Estimated by a model fitted to DFT

- Pnma Pt2Ge3(201) on P4/mmm MnPd(110): ML-estimated r2SCAN+rVV10 ideal work of separation (W_sep) 2.7 J/m^2
- film of Pd (001) on Zr-terminated orthorhombic perovskite-structured SrZrO₃ (010): ML-estimated r2SCAN+rVV10 (remark: this method failed a lab check: a work of adhesion's change between two substrates) separation work 1.5 J/m^2
- Sc₂C (0001) (P3̄m1)/RuO₂ (101) (P4₂/mnm) stack: ML-estimated r2SCAN+rVV10 ideal work of separation (W_sep) 4.6 J/m^2
- NbIr (110) (P4/mmm)/ZnIn₂Se₄ (001) (I4̄) stack: ML-estimated r2SCAN+rVV10 (remark: this method failed a lab check: work of separation) ideal work of separation (W_sep) 2.7 J/m^2
- TaNi₂ (112) (I4/mmm)/Pd₃S (110) (Cmcm) stack: ML-estimated r2SCAN+rVV10 ideal work of separation (W_sep) 4.4 J/m^2
- Ti₆Ge₅ (010) (Ibam)/Ag₂ZnSnS₄ (001) (I4̄2m) stack: ML-estimated r2SCAN+rVV10 (remark: this method failed a lab check: work of separation) ideal work of separation (W_sep) 1.4 J/m^2
- Fddd SrN6(113) on I-42d SiO2(101): ML-estimated r2SCAN+rVV10 ideal work of separation (W_sep) 1.1 J/m^2
- Ni₃B (001) (Pnma)/MgCN₂ (011̄2) (R3̄m) stack: ML-estimated r2SCAN+rVV10 (remark: this method failed a lab check: work of separation) ideal work of separation (W_sep) 1.4 J/m^2
- BaTiO₃ (112̄0) (R3m)/MgMoN₂ (101̄2) (P6₃/mmc) stack: ML-estimated r2SCAN+rVV10 ideal work of separation (W_sep) 1.1 J/m^2
- Fd-3m Si(111) on I4/mmm Sr4P2O(110): ML-estimated r2SCAN+rVV10 ideal work of separation (W_sep) 1.3 J/m^2
- P3121 IrGe4(0001) on Pm-3m NdZn(111): ML-estimated r2SCAN+rVV10 ideal work of separation (W_sep) 2.8 J/m^2
- Mg(0001) on HfO2(111) (baddeleyite structure): ML-estimated r2SCAN+rVV10 (remark: this method failed a lab check: a work of adhesion's change between two substrates) separation work 0.8 J/m^2
- film of Hf (0001) on rutile-structured OsO₂ (101): ML-estimated r2SCAN+rVV10 (remark: this method has passed no lab check, and failed one on pairs that react) separation work 5.5 J/m^2
- YGe₃ (021) (Cmcm)/Th₃N₄ (011̄5) (R3̄m) stack: ML-estimated r2SCAN+rVV10 (remark: this method failed a lab check: work of separation) ideal work of separation (W_sep) 1.4 J/m^2
- Pm-3m FeCo(110) on I4/mcm Nb5Si3(100): ML-estimated r2SCAN+rVV10 ideal work of separation (W_sep) 4.1 J/m^2
- Ca₄Sb₂O (001) (I4/mmm)/BiGaO₃ (001) (Pcca) stack: ML-estimated r2SCAN+rVV10 ideal work of separation (W_sep) 0.7 J/m^2
- ZnSe₂ (110) (Pa3̄)/Bi₂O₂Te (103) (I4/mmm) stack: ML-estimated r2SCAN+rVV10 ideal work of separation (W_sep) 0.5 J/m^2
- PdCoO₂ (011̄5) (R3̄m)/NbN (101̄2) (P6̄m2) stack: ML-estimated r2SCAN+rVV10 ideal work of separation (W_sep) 4 J/m^2
- Co₂B (110) (I4/mcm)/MgCu₂ (100) (Fd3̄m) stack: ML-estimated r2SCAN+rVV10 ideal work of separation (W_sep) 3.5 J/m^2
- Co₂Si (100) (Pnma)/MnPt (110) (P4/mmm) stack: ML-estimated r2SCAN+rVV10 ideal work of separation (W_sep) 4.3 J/m^2
- ScPd₃ (111) (Pm3̄m)/HfS₂ (0001) (P3̄m1) stack: ML-estimated r2SCAN+rVV10 (remark: this method failed a lab check: work of separation) ideal work of separation (W_sep) 1.2 J/m^2
- V₂AlC (0001) (P6₃/mmc)/InGaO₃ (0001) (P6₃/mmc) stack: ML-estimated r2SCAN+rVV10 (remark: this method failed a lab check: work of separation) ideal work of separation (W_sep) 3.6 J/m^2
- SrZrO₃ (001) (Pnma)/LaInO₃ (100) (Pnma) stack: ML-estimated r2SCAN+rVV10 ideal work of separation (W_sep) 2.8 J/m^2
- Nb₂GaC (0001) (P6₃/mmc)/NaMgF₃ (010) (Pnma) stack: ML-estimated r2SCAN+rVV10 (remark: this method failed a lab check: work of separation) ideal work of separation (W_sep) 0.9 J/m^2
- P-3m1 CaMg2Bi2(0001) on P4/nmm AgLaOS(102): ML-estimated r2SCAN+rVV10 ideal work of separation (W_sep) 1.1 J/m^2
- TaP (001) (I4₁md)/AgBr (100) (Fm3̄m) stack: ML-estimated r2SCAN+rVV10 (remark: this method failed a lab check: work of separation) ideal work of separation (W_sep) 2.3 J/m^2
- film of Os (0001) on Al₂O₃ (112̄0) (corundum type): ML-estimated r2SCAN+rVV10 (remark: this method failed a lab check: a work of adhesion's change between two substrates) separation work 1.5 J/m^2
- Pnma NdBO3(100) on F-43m BeSe(100): ML-estimated r2SCAN+rVV10 ideal work of separation (W_sep) 1.2 J/m^2
- CaAg (001) (Cmcm)/Co₂Al₉ (101) (P2₁/c) stack: ML-estimated r2SCAN+rVV10 ideal work of separation (W_sep) 2 J/m^2
- PdCu₃ (100) (Pm3̄m)/SrZrO₃ (100) (Pm3̄m) stack: ML-estimated r2SCAN+rVV10 (remark: this method failed a lab check: work of separation) ideal work of separation (W_sep) 1.5 J/m^2
- PbZrO₃ (001) (Pbam)/ZnGa₂Te₄ (100) (I4̄) stack: ML-estimated r2SCAN+rVV10 ideal work of separation (W_sep) 0.4 J/m^2
- HfTe₅ (010) (Cmcm)/Cs₂Se₃ (110) (Cmc2₁) stack: ML-estimated r2SCAN+rVV10 (remark: this method failed a lab check: work of separation) ideal work of separation (W_sep) 0.3 J/m^2